Within ML-r2SCAN with HSE06 band edges, a S vacancy defect in monoclinic Ag2B2Se3S [#5] (remark: further charges may be stable) is found to have an acceptor ionization energy (0/−) of 1.53 eV.
Within ML-HSE06+SOC, InxGa1−xAs (x = 0.0625)/AlxGa1−xAs (x = 0.75) on GaAs(001) (remark: this method failed a lab check) is found to have a barrier height for electrons going from the first layer to the second layer of 0.31 eV.
Within ML-r2SCAN, orthorhombic CrCoTe [#62] is found to have a mean linear CTE at room temperature of 16.1 ×10⁻⁶ K⁻¹.
trigonal BaAg2Te2 [#164] was studied in ML-r2SCAN+rVV10, where its modulus of rigidity (G) equals 14.1 GPa.
Zn0.375Cd0.625Se/In0.25Al0.6875Ga0.0625As0.9375P0.0625 on InP(001) was studied in ML-HSE06+SOC (remark: this method failed a lab check), where its barrier height for holes going from the first layer to the second layer equals -0.57 eV.
trigonal MnPtIrO6 [#163] was studied in ML-r2SCAN, where its E_form equals -1.06 eV atom⁻¹.
Within ML-r2SCAN+rVV10 with HSE06 band edges, tetragonal InGaSb2(100) [zincblende (110)] on top of cubic Mg3NF3(100) is found to have a barrier height for holes going from the film to the substrate of 2.76 eV.
Within ML-HSE06, Zn-site Al in monoclinic Cu2ZnSiSe2S2 [#5] (remark: further charges may be stable) is found to have a transition level ε(+/0) measured from the VBM of 2.01 eV.
NbSi2 on AlP(001) was studied in ML-r2SCAN, where its interfacial energy equals 1.67 J/m².
Within ML-r2SCAN, largely disordered Tl3V on amorphous Al2O3 with 7 O/nm² between them (remark: a learned potential made the glass; this method failed a lab check) is found to have an EWF of 4.80 eV.
Within ML-r2SCAN+U, triclinic Mn15Si17O48 [#1] is found to have an E_form of -2.70 eV atom⁻¹.
Within ML-r2SCAN+rVV10, the interface between NiAl(110) and LaPO4(001) (remark: this method failed a lab check) is found to have a work of separation of 0.72 J/m².
As-doped Au at 550 K was studied in ML-r2SCAN, where its grain boundary segregation free energy equals -0.39 eV.
Within ML-r2SCAN, TlNaSiSe3 [P2221] is found to have an optical dielectric constant calculated with r2SCAN of 6.05.
The W–Bi antisite pair in orthorhombic BiCr2WO8 [#65] (charge: 0) was studied in ML-r2SCAN+U, where its defect formation energy E_form of a closely spaced antisite pair equals 0.80 eV.
The (11-1) surface of monoclinic Mg16Sn16BiP31 [#5] was studied in an ML model of the study of adsorption in HSE06 (starting from r2SCAN's structures), where its E_ads of OH (HSE06) equals -0.60 eV.